crystal, symmetry, case, theory, result
CaSr4Au2O8, I4/mmm, calculated at 300 K, ML-r2SCAN meta-GGA, median free path ℓ of the phonons that carry heat 17.5 nm
SrCaIn8Sn6, P2/m, -, ML-r2SCAN meta-GGA, "ωp,max 5.30 eV"
Ta5Ti5B12, I222, -, ML-r2SCAN meta-GGA, spin-orbit-corrected formation energy per atom -0.95 eV atom⁻¹
Ag5In2Si4, C2/m, -, ML-r2SCAN meta-GGA, unscreened Drude plasma frequency ħω_p 4.36 eV
Mn2Au3Zn, Cmmm, -, ML-r2SCAN meta-GGA, equivalent Debye temperature for the first phonon frequency moment 222 K
HfCo5B2, Immm, -, ML-r2SCAN meta-GGA, unscreened Drude plasma frequency ħω_p 3.60 eV
V2Cu3Si, R-3m, -, ML-r2SCAN meta-GGA, "normalized volume derivative of the magnetic moment, (V/M)(dM/dV) 1.69"
CaSi4Ge3, P4/mmm, -, ML-r2SCAN meta-GGA, D(EF) 0.184 per eV per atom
Mg4CrAl3, P4/mmm, -, ML-r2SCAN meta-GGA, σ_abs/V for a small spherical nanoparticle in water at λ = 700–1350 nm 2.90 μm²/μm³
LiTbBi2S6, P-1, -, ML-r2SCAN meta-GGA, vibrational free energy at 50 K 32.7 meV/atom
Ca2GeCrO6, P-1, -, ML-r2SCAN+U, estimated volume deformation potential of the band gap aV -0.65 eV
CaTi2Rh3, P4/mmm, -, ML-r2SCAN meta-GGA, imaginary part of the interband dielectric function at 0.75 eV 45.8